Machine-learning estimates, not calculations

ML-estimated r2SCAN+rVV10 predicts that the NdCd(110)/Ag2MoO4(110) interface (remark: this method failed a lab check: work of separation) has a work of separation W_sep of 2.8 J/m2.
ML-estimated r2SCAN+rVV10 predicts that the Al(001)–AlN(11−20) interface (remark: this method failed its lab check) has a work of separation W_sep of 2 J/m2.